# A fitted model's guesses for materials that may not exist (not calculations)

Calculations on amorphous 84.4SiO2–9.8B2O3–5.8Al2O3 (mol%) with ML-r2SCAN+rVV10 (remark: a learned potential made the glass) yield a density ρ of 2.2 g/cm3.